Neural-network predictions for materials that may not exist

Within ML-r²SCAN+rVV10 with HSE06 band edges, cubic Sr3SnO(100) on a cubic CeO2(110) substrate (remark: this method failed a lab check) is found to have an electron injection barrier of 0.79 eV. Within ML-r²SCAN+rVV10, the Pd(111)–C(001) (diamond type) interface (remark: this method failed a lab check) is found to have a work of interfacial separation per unit area of 3.64 J/m2. Within ML-r2SCAN meta-GGA, Rh alloyed with In (T = 750 K) is found to have a GB segregation free energy of -0.52 eV. tetragonal Pd4S(100) on tetragonal Ca4As2O(101) was studied in ML-r²SCAN+rVV10 (remark: this method failed a lab check), where its interface separation energy equals 2.33 J/m2. a-Te0.36S0.24Sb0.23Se0.17 was studied in ML-r²SCAN+rVV10 (remark: a learned potential made the glass), where its ΔEf equals -0.04 eV per atom. The dilute limit of Ru doping in face-centered cubic platinum was studied in ML-r2SCAN meta-GGA, where its solution energy relative to the elemental solute equals -0.08 eV. Hg1 K1 Li1 Se2 in P-3c1 was studied in ML-r²SCAN+rVV10, where its effective mass (holes) equals 1.09 mₑ. Er4 Ga3 Si1 in I4/mmm was studied in ML-r²SCAN+rVV10, where its K0 equals 78 GPa. Within ML-r²SCAN with HSE06's shift, amorphous aluminum zirconium oxynitride (Zr/(Al+Zr) = 0.42, N/(N+O) = 0.05) (remark: a learned potential made the glass; this method failed a lab check) is found to have an estimated band gap energy by the Tauc method of 4.76 eV. Ag6 Ca1 O4 (0 3 1) in Pnna was studied in ML-r2SCAN meta-GGA, where its surface energy equals 0.77 J/m2. Within ML-r²SCAN+U+rVV10, Br9 Ce3 Cl6 Ga1 Rb1 U1 in R3m is found to have an estimated electronic band gap of 0.93 eV. Within ML-r²SCAN+rVV10 with HSE06 band edges, Ni(001) on SrF2(110) (fluorite structure) is found to have an electron injection barrier of 3.69 eV. Within ML-r²SCAN with HSE06's shift, a-Ta0.9Bi0.1O2.4 (remark: a learned potential made the glass; this method failed a lab check) is found to have an estimated band gap energy by the Tauc method of 4.53 eV. Within ML-r2SCAN meta-GGA, As1 Br1 Mg1 Sr1 (12-32) in R-3m is found to have an adsorption energy E_ads of O at the r2SCAN level of 0.41 eV. Ag1 Hf1 Te3 in P-62m was studied in ML-HSE06 hybrid DFT, where its estimated electronic band gap equals 0.00 eV. O9 Si3 Sn1 Sr1 in P-6c2 was studied in ML-r2SCAN meta-GGA, where its effective mass of electrons equals 0.52 mₑ.